## KBaHfSnPS7 [P1]
ML-r2SCAN+rVV10 results
predicted band gap with spin-orbit coupling: 2.0 eV

## LaCa4Te5 [Immm]
ML-r2SCAN+rVV10 results
resistivity times mean free path: 52 ×10⁻¹⁶ Ω m²